Output of a DFT surrogate for materials that may not exist (not calculations)

silver aluminum sulfide (AgAlS2) in I-42d, no. 122, Al self-interstitial by ML-r²SCAN with HSE06 band edges (remark: further charges may be stable) => E(+1/0) - E_VBM 2.7 eV
Y3ZnPdRuO9 in Pnma, no. 62 by ML-r²SCAN and r²SCAN+rVV10 => static dielectric constant ε_0 19
Eu3Ca2Si2N6 in C2/c, no. 15, (42-1) surface plane, from the bulk band edges by ML-hybrid DFT (HSE06) => ionisation energy 2.6 eV
IrO2(110)/1L HfSe2 by ML-r²SCAN+rVV10 => work of separation without relaxation 0.4 J m⁻²
TiGa3Si2 in P6322, no. 182 by ML-DFT (r2SCAN) => plasma frequency 4.7 eV
amorphous SiO2/HfO2 with an oxide layer of 75% Te and 25% Ce by ML-DFT (r2SCAN) (remark: a learned potential made the glass; this method failed a lab check; the HfO2 is largely crystalline) => threshold voltage shift ΔV_th -0.74 V
non-crystalline Si25.5B4.7Ta3.4O66.4 by ML-r²SCAN with HSE06's shift (remark: a learned potential made the glass; this method failed a lab check) => estimated Tauc band gap 5.9 eV
Rb4PbHfO6 in C2/m, no. 12 by ML-r²SCAN+U => B_0 67 GPa